Estimates, from a fitted model

compound | ML-estimated Poisson ratio
TaAlNi, 0.31
TmPS4, 0.28